Machine-learning estimates, not calculations

ML-predicted HSE06 predicts that F on S's site next to Li on Zn's site in zinc-blende ZnS in F-43m has a binding energy (positive if they attract) (F_S(-1) + Li_Zn(-1) → F_S–Li_Zn(-2)) of 0.19 eV.